Q: What does ML-r2SCAN give for InSbF8 in P21/m (300 K)?
A: The c-axis lattice thermal conductivity is 1.32 W/mK.